Cr(110)–1L-PbI2 interface / ML-r2SCAN+rVV10 with HSE06 band edges (remark: this method failed a lab check) / Schottky barrier to the conduction band: 1.04 eV
PtTe2–1L-MoTe2 interface / ML-r2SCAN+rVV10 with HSE06 band edges (remark: this method failed a lab check) / Schottky barrier to the conduction band: 0.62 eV
Os(0001)–1L-PbI2 interface / ML-r2SCAN+rVV10 with HSE06 band edges (remark: this method failed a lab check) / Schottky barrier to the conduction band: 0.24 eV
monolayer PdS2 on ZrSiSe / ML-r2SCAN+rVV10 with HSE06 band edges (remark: this method failed a lab check) / Schottky barrier to the conduction band: 0.92 eV
NiAl(110)–1L-α-In2Se3 (octahedral In down) interface / ML-r2SCAN+rVV10 with HSE06 band edges (remark: this method failed a lab check) / Schottky barrier to the conduction band: -0.15 eV
Al(100)–1L-BiOBr interface / ML-r2SCAN+rVV10 with HSE06 band edges (remark: this method failed a lab check) / Schottky barrier to the conduction band: -0.30 eV
Ru(11-20)–1L-α-In2Se3 (tetrahedral In down) interface / ML-r2SCAN+rVV10 with HSE06 band edges (remark: this method failed a lab check) / Schottky barrier to the conduction band: 0.27 eV
NbSe2–1L-α-In2Se3 (tetrahedral In down) interface / ML-r2SCAN+rVV10 with HSE06 band edges (remark: this method failed a lab check) / Schottky barrier to the conduction band: 1.34 eV
Rh(110)–1L-phosphorene interface / ML-r2SCAN+rVV10 with HSE06 band edges (remark: this method failed a lab check) / Schottky barrier to the conduction band: 0.62 eV
Pt(111)–1L-InSe interface / ML-r2SCAN+rVV10 with HSE06 band edges (remark: this method failed a lab check) / Schottky barrier to the conduction band: 0.65 eV
NbN(100)–1L-PtS2 interface / ML-r2SCAN+rVV10 with HSE06 band edges (remark: this method failed a lab check) / Schottky barrier to the conduction band: 0.89 eV
Os(0001)–1L-GeS interface / ML-r2SCAN+rVV10 with HSE06 band edges (remark: this method failed a lab check) / Schottky barrier to the conduction band: 0.92 eV
monolayer PdSe2 on Cu(110) / ML-r2SCAN+rVV10 with HSE06 band edges (remark: this method failed a lab check) / Schottky barrier to the conduction band: 0.87 eV
Pb(100)–1L-MoSSe (Se side down) interface / ML-r2SCAN+rVV10 with HSE06 band edges (remark: this method failed a lab check) / Schottky barrier to the conduction band: 0.64 eV
Pb(100)–1L-α-In2Se3 (tetrahedral In down) interface / ML-r2SCAN+rVV10 with HSE06 band edges (remark: this method failed a lab check) / Schottky barrier to the conduction band: 0.16 eV
Ru(0001)–1L-PbI2 interface / ML-r2SCAN+rVV10 with HSE06 band edges (remark: this method failed a lab check) / Schottky barrier to the conduction band: 0.02 eV
WSi2(110)–1L-SnS2 interface / ML-r2SCAN+rVV10 with HSE06 band edges (remark: this method failed a lab check) / Schottky barrier to the conduction band: 0.37 eV
PdTe2–1L-BiOCl interface / ML-r2SCAN+rVV10 with HSE06 band edges (remark: this method failed a lab check) / Schottky barrier to the conduction band: 0.11 eV
monolayer BiOI on Sb(0001) / ML-r2SCAN+rVV10 with HSE06 band edges (remark: this method failed a lab check) / Schottky barrier to the conduction band: -0.25 eV
monolayer Sb2Te3 on Pd(100) / ML-r2SCAN+rVV10 with HSE06 band edges (remark: this method failed a lab check) / Schottky barrier to the conduction band: 0.03 eV
Os(10-10)–1L-BiOCl interface / ML-r2SCAN+rVV10 with HSE06 band edges (remark: this method failed a lab check) / Schottky barrier to the conduction band: -0.22 eV
TaS2–1L-MoTe2 interface / ML-r2SCAN+rVV10 with HSE06 band edges (remark: this method failed a lab check) / Schottky barrier to the conduction band: 1.43 eV
Os(10-10)–1L-ZrS3 interface / ML-r2SCAN+rVV10 with HSE06 band edges (remark: this method failed a lab check) / Schottky barrier to the conduction band: 0.19 eV
TiSe2–1L-HfSe2 interface / ML-r2SCAN+rVV10 with HSE06 band edges (remark: this method failed a lab check) / Schottky barrier to the conduction band: 0.66 eV